Machine-learning estimates, not calculations

| Formula | Method | Remark | Work of separation [J/m²] |
|---|---|---|---|
| P-3m1 Zr5Te6(11-20) on P63/m Ti3Se4(10-10) | ML-predicted r2SCAN+rVV10 | - | 1.33 |
| PtS(001) (P4$_2$/mmc) covered by CoAl(110) (Pm-3m) | ML-predicted r2SCAN+rVV10 | this method failed a lab check: work of separation | 2.05 |
| KDyS$_2$(10-14) (R-3m) covered by TaN(11-20) (P-62m) | ML-predicted r2SCAN+rVV10 | this method failed a lab check: work of separation | 0.68 |
| P-6m2 TaN(10-10) on Cmc21 BaZnF4(010) | ML-predicted r2SCAN+rVV10 | this method failed a lab check: work of separation | 0.55 |
| La$_2$O$_3$(0001) (A-type sesquioxide type)/Sr(001) interface | ML-predicted r2SCAN+rVV10 | this method failed a lab check: a work of adhesion's change between two substrates | 0.72 |
| Au$_2$O$_3$(010) (Fdd2) covered by Pb$_2$O$_3$(10-2) (P2$_1$/c) | ML-predicted r2SCAN+rVV10 | - | 1.75 |
| MgCu$_2$(110) (Fd-3m) covered by Zr$_2$Se(110) (Pnnm) | ML-predicted r2SCAN+rVV10 | - | 2.84 |
| SrTl(100) (Pm-3m) covered by Cu(100) (Fm-3m) | ML-predicted r2SCAN+rVV10 | - | 2.03 |
| CsF(100) (Fm-3m) covered by ScAl$_3$(110) (Pm-3m) | ML-predicted r2SCAN+rVV10 | this method failed a lab check: work of separation | 0.69 |
| CaSnO$_3$(10-14) (R-3) covered by ScAl$_3$(110) (Pm-3m) | ML-predicted r2SCAN+rVV10 | this method failed a lab check: work of separation | 2.4 |
| Ga-terminated Ti$_2$GaC(0001) (211 MAX type)/AgMg(110) interface | ML-predicted r2SCAN+rVV10 | this method has passed no lab check, and failed one on pairs that react | 2.15 |
| Mo$_3$Ge(100) (Pm-3n) covered by Al(100) (Fm-3m) | ML-predicted r2SCAN+rVV10 | - | 3.85 |